* YRh (P63/mmc): ML-r²SCAN real part of the dielectric function at 633 nm 1.5
* Y5Sc5TiAg2IrAu2 (Cmm2, #35): ML-r²SCAN spin polarization at EF 17 %
* Nb4HfIr5 (R-3m, #166): ML-r²SCAN worst-axis resistivity scaling figure of merit ρ0 × λ 9.6 ×10⁻¹⁶ Ω m²
* Mn10Cr5In3Ga2N5 (P4/mmm, #123): ML-r²SCAN density of states at the Fermi level with spin-orbit coupling 0.392 per eV per atom